ML-r2SCAN and HSE06 gives Na<sub>3</sub>PbF<sub>7</sub> (Cm) an optical dielectric constant of 2.03. ML-r2SCANh gives Ca9HgGe4Cl6O15 (P63/m) an optical dielectric constant of 3.19. ML-r2SCAN and r2SCAN+rVV10 gives Ba<sub>4</sub>As<sub>2</sub>Te (I-42d) an optical dielectric constant of 7.80. ML-HSE06 predicts that HgZn2Se3 (P42/mnm) has an optical dielectric constant of 6.90. ML-HSE06 gives Bi<sub>6</sub>MgO<sub>10</sub> (R-3m) an optical dielectric constant of 5.44. ML-HSE06 predicts that Ca<sub>2</sub>W<sub>3</sub>O<sub>8</sub> (P6<sub>3</sub>mc) has an optical dielectric constant of 4.56. ML-r2SCAN predicts that ZrTiMo<sub>2</sub>O<sub>10</sub> (P-1) has an electronic dielectric permittivity ε<sub>el</sub> (r2SCAN meta-GGA) of 4.68. ML-r2SCAN and r2SCAN+rVV10 predicts that Cs<sub>2</sub>K<sub>3</sub>Np<sub>3</sub>Sn<sub>2</sub>Te<sub>10</sub> (P-1) has an optical dielectric constant of 7.69.